ML estimates for known or invented materials (not first-principles results).

compound & symmetry & functional & remark & result \\
\hline
Y$_2$Al$_2$BiO$_5$F$_5$ & P$\bar{1}$ & ML-DD-RSH-CAM with spin-orbit coupling & - & predicted band gap 6.65 eV \\
GaN–Al$_{0.7}$Sm$_{0.3}$O$_{1.5}$ interface & - & ML-r2SCAN with hybrid band edges & a learned potential made the glass; this method failed a lab check; 4f levels left out & conduction band step from GaN to Al$_{0.7}$Sm$_{0.3}$O$_{1.5}$ 2.14 eV \\